amorphous Si83La17 oxynitride with 26% N / ML-r2SCAN+rVV10 (remark: a learned potential made the glass) / density: 3.3 g/cm³
BaMgTeSe in P4/nmm / ML-r2SCAN+rVV10 / estimated band gap: 1.9 eV
Pd3Se4S2 in Pnma / ML-rev-vdW-DF2 / formation energy: -0.3 eV per atom
Gd2AgAl3 in Pmm2, Al and Ag on each other's sites, charge: 0 / ML-r2SCAN / energy to exchange two nearby atoms: 0.2 eV